Estimated by a model fitted to DFT

Calculations on Si$_3$Ge(110) [diamond structure (100)] covered by ZnAs$_2$(100) with ML-estimated r2SCAN+rVV10 yield an ideal work of separation (W$_{sep}$) of 1.5 J/m2.
Calculations on KErS$_2$(10$\bar{1}$4) covered by LuRh$_2$(100) with ML-estimated r2SCAN+rVV10 (remark: this method failed a lab check: work of separation) yield an ideal work of separation (W$_{sep}$) of 1.32 J/m2.
Calculations on Nb$_2$Se$_3$(10$\bar{1}$) covered by WP$_2$(010) with ML-estimated r2SCAN+rVV10 yield an ideal work of separation (W$_{sep}$) of 0.51 J/m2.
With ML-estimated r2SCAN+rVV10, we obtain for NbIr$_3$(100) covered by V$_3$B$_2$(201) an ideal work of separation (W$_{sep}$) of 5.65 J/m2.
With ML-estimated r2SCAN+rVV10, we obtain for Pm-3m YMg(110) on P63/mmc Zn(0001) an ideal work of separation (W$_{sep}$) of 2.01 J/m2.
Calculations on Mo(110) covered by Pr(0001) with ML-estimated r2SCAN+rVV10 yield an ideal work of separation (W$_{sep}$) of 3.14 J/m2.
With ML-estimated r2SCAN+rVV10, we obtain for the TiAl(101)–HfSi$_2$(111) (C49 type) interface (remark: this method has passed no lab check, and failed one on pairs that react) a separation work of 3.2 J/m2.
With ML-estimated r2SCAN+rVV10, we obtain for fcc Co(100) covered by CuAl(11$\bar{2}$) an ideal work of separation (W$_{sep}$) of 3.71 J/m2.
Calculations on CoSn$_2$(101) covered by TiSi$_2$(001) (Fddd) with ML-estimated r2SCAN+rVV10 yield an ideal work of separation (W$_{sep}$) of 2.24 J/m2.
With ML-estimated r2SCAN+rVV10, we obtain for TiS$_3$(10$\bar{1}$) covered by Co$_2$FeAl(111) (remark: this method failed a lab check: work of separation) an ideal work of separation (W$_{sep}$) of 2.76 J/m2.
With ML-estimated r2SCAN+rVV10, we obtain for the Pb(111)–PdCoO$_2$(01$\bar{1}$1) (delafossite type) interface (remark: this method has passed no lab check, and failed one on pairs that react) a separation work of 1.66 J/m2.
Calculations on P2/c ScTaO4(110) on R-3m RbLuSe2(10-14) with ML-estimated r2SCAN+rVV10 yield an ideal work of separation (W$_{sep}$) of 0.6 J/m2.